{"compound": "rhombohedral Cu3S3Sc", "space_group": "R-3", "system": "300 K", "method": "ML-r²SCAN+rVV10", "50% quantile of the κL-weighted phonon frequency distribution [cm⁻¹]": 40.1}
{"compound": "YBiO3", "space_group": "Pnma", "system": "at 300 K", "method": "ML-r2SCAN meta-GGA", "50% quantile of the κL-weighted phonon frequency distribution [cm⁻¹]": 49.7}
{"compound": "trigonal BiNbO6Se", "space_group": "P31m", "system": "300 K", "method": "ML-r2SCAN meta-GGA", "50% quantile of the κL-weighted phonon frequency distribution [cm⁻¹]": 52.6}
{"compound": "hexagonal GaMg2O6V", "space_group": "P63cm", "system": "300 K", "method": "ML-r²SCAN+U", "50% quantile of the κL-weighted phonon frequency distribution [cm⁻¹]": 73.0}
{"compound": "Ca2RuH6", "space_group": "Fm-3m", "system": "at 300 K", "method": "ML-r2SCAN meta-GGA", "50% quantile of the κL-weighted phonon frequency distribution [cm⁻¹]": 111}
{"compound": "C15H13N5O2", "space_group": "Pc", "system": "at 300 K", "method": "ML-r²SCAN+rVV10", "50% quantile of the κL-weighted phonon frequency distribution [cm⁻¹]": 48.1}
{"compound": "triclinic BaGdGe4O12Tb", "space_group": "P-1", "system": "300 K", "method": "ML-r2SCAN meta-GGA", "50% quantile of the κL-weighted phonon frequency distribution [cm⁻¹]": 43.6}
{"compound": "BeGeO3", "space_group": "C2/c", "system": "at 300 K", "method": "ML-r2SCAN meta-GGA", "50% quantile of the κL-weighted phonon frequency distribution [cm⁻¹]": 77.5}
{"compound": "monoclinic F8Sr2Zr", "space_group": "C2/m", "system": "300 K", "method": "ML-r2SCAN meta-GGA", "50% quantile of the κL-weighted phonon frequency distribution [cm⁻¹]": 52.9}
{"compound": "tetragonal Ce2MoO6", "space_group": "P42/mnm", "system": "300 K", "method": "ML-r2SCAN meta-GGA", "50% quantile of the κL-weighted phonon frequency distribution [cm⁻¹]": 63.2}
{"compound": "trigonal AlAs4Ba2InSr", "space_group": "P3m1", "system": "300 K", "method": "ML-r²SCAN+rVV10", "50% quantile of the κL-weighted phonon frequency distribution [cm⁻¹]": 41.9}
{"compound": "KTmO2", "space_group": "R-3m", "system": "at 300 K", "method": "ML-r2SCAN meta-GGA", "50% quantile of the κL-weighted phonon frequency distribution [cm⁻¹]": 86.5}
{"compound": "monoclinic Nb2O4Sc", "space_group": "C2/c", "system": "300 K", "method": "ML-r2SCAN meta-GGA", "50% quantile of the κL-weighted phonon frequency distribution [cm⁻¹]": 81.5}
{"compound": "orthorhombic Ca2CuO5", "space_group": "Pnma", "system": "300 K", "method": "ML-r²SCAN+U", "50% quantile of the κL-weighted phonon frequency distribution [cm⁻¹]": 69.2}
{"compound": "Ga7AlSb8", "space_group": "F-43m", "system": "at 300 K", "method": "ML-r2SCAN meta-GGA", "50% quantile of the κL-weighted phonon frequency distribution [cm⁻¹]": 37.5}
{"compound": "cubic Mn2O6PdZr", "space_group": "Fm-3m", "system": "300 K", "method": "ML-r2SCAN meta-GGA", "50% quantile of the κL-weighted phonon frequency distribution [cm⁻¹]": 78.9}